ML-DFT (r2SCAN) gives the dilute limit of Sc doping in omega-hafnium an enthalpy of solution from the pure element of 0.03 eV.
ML-r2SCAN+rVV10 gives NbTiGaZn6 intermetallic in P-6m2 an elastic shear modulus of 67 GPa.
ML-DFT (PBEsol) predicts that the vanadium rhenium nickel boride VReNiB2 in Imm2 has a predicted band gap of 0.00 eV.
ML-r2SCAN+rVV10 predicts that a (10-13)-oriented surface of strontium copper arsenide SrCuAs in P63/mmc has an E_surf of 1.05 J/m².
ML-r2SCAN+rVV10 gives MnGe2S4 in Pnnm (T = 300 K) a lattice thermal conductivity without isotope scattering of 2.83 W/(m·K).
ML-HSE06 + spin-orbit coupling predicts that MgS/AlP0.5Sb0.5 on GaSb(110) (remark: this method failed a lab check) has a VBM of MgS relative to AlP0.5Sb0.5 of -2.14 eV.
ML-r2SCAN+rVV10 with HSE06 band edges predicts that F on S's site in ZrS3 in P21/m (remark: further charges may be stable) has a (+/0) CTL above the VBM of 1.88 eV.
ML-DFT (r2SCAN) gives the amorphous HfSiO4/crystalline Nb3MoC4 interface, with 4.5 O/nm² at the interface (remark: a learned potential made the glass; this method failed a lab check) an effective workfunction Φ_eff of 4.39 eV.
ML-r2SCAN+rVV10 gives amorphous tungsten-indium-antimony-selenium (33 at.% W, 8 at.% In, 12 at.% Sb and 47 at.% Se) (remark: a learned potential made the glass) a mass density ρm of 8.36 g/cc.
ML-DFT (PBEsol) gives Pd5AuSn3 in R3m a compression modulus of 144 GPa.
ML-DFT (r2SCAN) predicts that a (11-20)-oriented surface of titanium tin nitride Ti5Sn2N3 in R-3m has a work function Φ of 3.45 eV.
ML-r2SCANh predicts that CdRh2O4 in Fd-3m has a total (electronic + ionic) dielectric constant of 10.0.
ML-r2SCAN+rVV10 with HSE06 band edges gives a F_O center in C2H5NaO6P2Zn in P21/c (remark: further charges may be stable) a (+/0) CTL above the VBM of 4.22 eV.
ML-DFT (r2SCAN) predicts that AuTiAl11 intermetallic in C2/m has a formation energy of -0.13 eV per atom.
ML-r2SCAN with HSE06 band edges gives a Si_As center in strontium zinc arsenide Sr2Zn2As3 in C2/m (under the most favorable growth conditions for the defect) (remark: further charges may be stable) a midgap formation energy of 1.72 eV.
ML-r2SCAN+rVV10 gives a two-layer CrBr3 slab (remark: this method failed a lab check) a W_sep of 0.202 J/m².
ML-r2SCAN+rVV10 gives titanium triselenide(001) in P21/m an E_surf of 0.20 J/m².
ML-DFT (r2SCAN) gives the bismuth aluminum chloride BiAlCl6 in R3 an optical dielectric constant calculated with r2SCAN of 3.34.
ML-hybrid DFT (HSE06) predicts that C10H8ClB in Pca21 has a predicted band gap of 4.00 eV.
ML-r2SCAN+rVV10 with HSE06 band edges gives a Cd_Zn center in cadmium zinc selenide CdZnSe2 in R3m (under the most favorable growth conditions for the defect) (remark: further charges may be stable) a midgap formation energy of -0.05 eV.
ML-DFT (r2SCAN) predicts that cesium metaborate in R-3c (T = 300 K) has a lattice thermal conductivity without isotope scattering of 0.66 W/(m·K).
ML-DFT (r2SCAN) gives a (101)-oriented surface of rhenium ruthenium nitride Re2RuN in P4/ncc a r²SCAN adsorption energy of S of -2.76 eV.
ML-HSE06 + spin-orbit coupling gives the interface of In0.1875Al0.125Ga0.6875As0.625P0.375 with In0.125Al0.25Ga0.625P grown on GaAs0.375P0.625(001) (remark: this method failed a lab check) a VBM of In0.1875Al0.125Ga0.6875As0.625P0.375 relative to In0.125Al0.25Ga0.625P of 0.54 eV.
ML-r2SCAN+rVV10 predicts that Tl2SrO2 in R-3m has an elastic shear modulus of 19.4 GPa.
ML-r2SCAN+rVV10 predicts that a (201)-oriented surface of cesium sodium cadmium telluride CsNaCdTe2 in Cccm has an E_vac − E_VBM of 4.38 eV.
ML-hybrid DFT (HSE06) gives a N_O center in lanthanum oxysulfate in C2/c (remark: further charges may be stable) a (0/-) CTL above the VBM of 1.94 eV.
ML-HSE06 + spin-orbit coupling predicts that the interface of In0.3125Al0.6875As0.1875P0.8125 with In0.1875Al0.5Ga0.3125As grown on AlAs(001) (remark: this method failed a lab check) has a CBM of In0.1875Al0.5Ga0.3125As relative to In0.3125Al0.6875As0.1875P0.8125 of 0.21 eV.
ML-hybrid DFT (HSE06) gives interstitial As in Li5AsO in C2/m (remark: further charges may be stable) a (+/0) CTL above the VBM of 0.74 eV.
ML-DFT (r2SCAN) gives an amorphous SiO2/HfO2 gate stack with 75% Pa–25% Na oxide dipole layer (remark: a learned potential made the glass; this method failed a lab check; the HfO2 is largely crystalline) a threshold voltage shift ΔVth of -0.539 V.
ML-DFT (r2SCAN) predicts that a solid solution of oxygen in copper at a temperature of 700 K has a free energy of solute segregation to grain boundaries of -0.82 eV.
ML-DFT (r2SCAN) gives a (111)-oriented surface of calcium beryllium iron oxide Ca3BeFe12O32 in P1 an E_surf of 0.63 J/m².